These calculated values have been blurred a little, so none is exact.

The approximate r2SCAN+rVV10 prediction for the interface separation energy of monoclinic AlGa$_3$N$_4$(010) [wurtzite (11-20)]/α-B$_6$O(01$\bar{1}$2) is 3.26 J m⁻².
At the approximate r2SCAN+rVV10 level, the interface separation energy for α-Ta(110)/rhombohedral Al$_4$C$_3$(0001) (remark: this method failed a lab check: work of separation) is about 2.39 J m⁻².
For reference, the approximate r2SCAN+rVV10 interface separation energy for Pm-3m AuZn(110) on Pm-3m FeCo(110) is about 4.04 J m⁻².
Next is 2L-GaTe (remark: this method failed a lab check: work of separation), where approximate r2SCAN+rVV10 puts the separation work at 0.71 J m⁻².
Turning to Cmcm ZrSi2(021) on I4/mcm CuAl2(110), the approximate r2SCAN+rVV10 interface separation energy amounts to about 2.52 J m⁻².
The approximate r2SCAN+rVV10 prediction for the work of interfacial separation per unit area of Ir(111)/Si-ended La$_2$SiO$_5$(010) (X1 oxyorthosilicate type) (remark: this method failed a lab check: a work of adhesion's change between two substrates) is about 1.1 J m⁻².
The table lists the approximate r2SCAN+rVV10 interface separation energy for Pnma TiSi(210) on P-31c Ti3O(10-10) as about 3.34 J m⁻².
As for Al$_3$Sc(111)/TaN(110) (rock salt structure) (remark: this method failed its lab check), the work of interfacial separation per unit area with approximate r2SCAN+rVV10 comes out at 3.10 J m⁻².
The predicted interface separation energy for face-centered cubic Au(111)/hexagonal Ti$_2$AlC(0001), using approximate r2SCAN+rVV10, is 3.80 J m⁻².
Checked the approximate r2SCAN+rVV10 interface separation energy for rhombohedral Pd$_{20}$Te$_7$(11$\bar{2}$0)/α-Ta(110) and got 3.88 J m⁻².
Going by approximate r2SCAN+rVV10, the interface separation energy for B2 ThTe(110)/cubic C(111) (remark: this method failed a lab check: work of separation) should be about 4.41 J m⁻².
The approximate r2SCAN+rVV10 interface separation energy for trigonal Si$_3$N$_4$(10$\bar{1}$0)/cubic SrTiO$_3$(110) is about 3.2 J m⁻².
In this work, the interface separation energy for hexagonal MoN(11$\bar{2}$0)/pyroxene-type BiGaO$_3$(010) (remark: this method failed a lab check: work of separation) at the approximate r2SCAN+rVV10 level is 0.94 J m⁻².
Using approximate r2SCAN+rVV10, we find that the work of interfacial separation per unit area for CoAl(110)/ZrSi(111) (FeB type) is 3.68 J m⁻².
According to approximate r2SCAN+rVV10, the work of interfacial separation per unit area for Re(0001) on CoSi(110) (FeSi structure) equals 4.78 J m⁻².
The approximate r2SCAN+rVV10 functional places the interface separation energy for hexagonal NbB$_2$(10$\bar{1}$1)/cubic Rb$_2$Te(110) (remark: this method failed a lab check: work of separation) at about 0.55 J m⁻².
Using approximate r2SCAN+rVV10, we find that the interface separation energy for orthorhombic Ni$_3$B(011)/monoclinic CuAl(10$\bar{1}$) is 3.98 J m⁻².
